Machine-learning estimates, not calculations

A defect pair of iodine substituting for oxygen and boron substituting for zinc in IGZO in P2/m, No. 10 (an ordered alloy) was studied in surrogate HSE, where its Eb (B_{Zn}^• + I_{O}^• -> (B_{Zn}–I_{O})^••, > 0 is attractive) equals 0.32 eV. Within estimated HSE, a defect pair of interstitial fluorine and titanium substituting for gallium in hexagonal gallium nitride is found to have an Eb (Fermi energy at mid-gap, > 0 is attractive) of 0.97 eV. Within ML-estimated HSE, a defect pair of phosphorus substituting for silicon and silver substituting for silicon in beta-silicon nitride is found to have an Eb (neutral pair from neutral constituents, > 0 is attractive) of 4.87 eV. A defect pair of beryllium substituting for hafnium and boron substituting for hafnium in ferroelectric orthorhombic hafnium oxide was studied in estimated HSE, where its Eb (B_{Hf}′′′ + Be_{Hf}′′ -> (B_{Hf}–Be_{Hf})′′′′′, > 0 is attractive) equals -0.25 eV. A defect pair of a substitutional titanium impurity and a substitutional tin impurity in diamond (carbon) was studied in ML-predicted HSE, where its Eb (neutral pair from neutral constituents, > 0 is attractive) equals -1.03 eV. A defect pair of fluorine substituting for arsenic and a boron-on-arsenic antisite in zinc-blende boron arsenide was studied in estimated HSE, where its Eb (neutral pair from neutral constituents, > 0 is attractive) equals 2.3 eV. A defect pair of a hafnium-on-zirconium antisite and aluminum substituting for zirconium in ordered Hf0.5Zr0.5O2 in Pc, No. 7 (an ordered alloy) was studied in surrogate HSE, where its Eb (Al_{Zr}′ + Hf_{Zr}^× -> (Al_{Zr}–Hf_{Zr})′, > 0 is attractive) equals 0.1 eV. Within ML-estimated HSE, a defect pair of tantalum substituting for boron and a boron-on-nitrogen antisite in cubic boron nitride is found to have an Eb (Fermi energy at the valence band edge, > 0 is attractive) of 0.4 eV. Within estimated HSE, a defect pair of an aluminum vacancy and lutetium substituting for aluminum in wurtzite aluminum nitride in P63mc, No. 186 is found to have an Eb (Lu_{Al}^× + V_{Al}′′′ -> (Lu_{Al}–V_{Al})′′′, > 0 is attractive) of 0.59 eV. Within surrogate HSE, a defect pair of nitrogen substituting for carbon and gallium substituting for carbon in 3C-silicon carbide is found to have an Eb (Fermi energy at the conduction band edge, > 0 is attractive) of 0.71 eV. Within ML-estimated HSE, a defect pair of interstitial fluorine and manganese substituting for germanium in alpha-quartz germanium dioxide in P3121, No. 152 is found to have an Eb (Mn_{Ge}′ + F_{i}′ -> (Mn_{Ge}–F_{i})′′, > 0 is attractive) of -0.35 eV. A defect pair of tellurium substituting for phosphorus and chlorine substituting for phosphorus in zinc-blende gallium phosphide in F-43m, No. 216 was studied in ML-HSE, where its Eb (neutral pair from neutral constituents, > 0 is attractive) equals 0.25 eV. A defect pair of germanium substituting for silicon and arsenic substituting for oxygen in hafnium silicate in I41/amd, No. 141 was studied in ML-HSE, where its Eb (Fermi energy at the valence band edge, > 0 is attractive) equals 0.77 eV. Within ML-estimated HSE, B on Si's site next to interstitial N in diamond cubic Si in Fd-3m is found to have an Eb (Fermi energy at the conduction band edge, > 0 is attractive) of 0.31 eV. Within surrogate HSE, a defect pair of indium substituting for tin and germanium substituting for tin in rutile tin dioxide in P42/mnm, No. 136 is found to have an Eb (neutral pair from neutral constituents, > 0 is attractive) of 0.4 eV. Within ML-HSE, a defect pair of beryllium substituting for silicon and boron substituting for germanium in zinc-blende Si0.5Ge0.5 (an ordered alloy) is found to have an Eb (Fermi energy at the conduction band edge, > 0 is attractive) of -1.07 eV. Within ML-predicted HSE, a defect pair of tungsten substituting for beryllium and lithium substituting for beryllium in wurtzite beryllium oxide in P63mc, No. 186 is found to have an Eb (Li_{Be}′ + W_{Be}′′′ -> (Li_{Be}–W_{Be})′′′′, > 0 is attractive) of -1.44 eV. Within surrogate HSE, Ge on Al's site next to Li on Al's site in alpha-Al2O3 in R-3c is found to have an Eb (Fermi energy at the valence band edge, > 0 is attractive) of -0.21 eV. P on O's site next to S on O's site in beta-Ga2O3 in C2/m was studied in surrogate HSE, where its Eb (P_{O}^••• + S_{O}^× -> (P_{O}–S_{O})^•••, > 0 is attractive) equals 0.56 eV. A defect pair of phosphorus substituting for oxygen and molybdenum substituting for indium in bixbyite indium oxide was studied in surrogate HSE, where its Eb (Fermi energy at the conduction band edge, > 0 is attractive) equals 1.3 eV. Within ML-HSE, a defect pair of interstitial carbon and magnesium substituting for silicon in α-quartz silica in P3221, No. 154 is found to have an Eb (Mg_{Si}^× + C_{i}^•• -> (Mg_{Si}–C_{i})^••, > 0 is attractive) of 3.88 eV. Within ML-HSE, a defect pair of an oxygen vacancy and titanium substituting for lanthanum in rhombohedral lanthanum aluminate is found to have an Eb (Ti_{La}^× + V_{O}^•• -> (Ti_{La}–V_{O})^••, > 0 is attractive) of 0.49 eV. A defect pair of niobium substituting for lanthanum and fluorine substituting for oxygen in hexagonal lanthanum oxide was studied in surrogate HSE, where its Eb (F_{O}^× + Nb_{La}′ -> (F_{O}–Nb_{La})′, > 0 is attractive) equals 0.49 eV. A defect pair of an oxygen interstitial and phosphorus substituting for oxygen in tetragonal strontium titanate in I4/mcm, No. 140 was studied in ML-estimated HSE, where its Eb (Fermi energy at the conduction band edge, > 0 is attractive) equals 0.18 eV. A defect pair of tin substituting for tungsten and indium substituting for tungsten in 2H-tungsten disulfide in P63/mmc, No. 194 was studied in ML-estimated HSE, where its Eb (In_{W}′′ + Sn_{W}′ -> (In_{W}–Sn_{W})′′′, > 0 is attractive) equals -0.78 eV. Within surrogate HSE, a defect pair of interstitial nitrogen and silicon substituting for sulfur in 2H-molybdenum disulfide in P63/mmc, No. 194 is found to have an Eb (Fermi energy at mid-gap, > 0 is attractive) of 1.65 eV. A defect pair of selenium substituting for oxygen and carbon substituting for magnesium in rock-salt magnesium oxide was studied in estimated HSE, where its Eb (C_{Mg}′′ + Se_{O}^× -> (C_{Mg}–Se_{O})′′, > 0 is attractive) equals 2.08 eV. Ba on Ti's site next to Be on Ti's site in anatase TiO2 in I41/amd was studied in surrogate HSE, where its Eb (Ba_{Ti}^× + Be_{Ti}′ -> (Ba_{Ti}–Be_{Ti})′, > 0 is attractive) equals 1.77 eV. Within ML-estimated HSE, P on Zr's site next to Sc on Zr's site in monoclinic ZrO2 in P21/c is found to have an Eb (P_{Zr}^•• + Sc_{Zr}^× -> (P_{Zr}–Sc_{Zr})^••, > 0 is attractive) of 0.37 eV.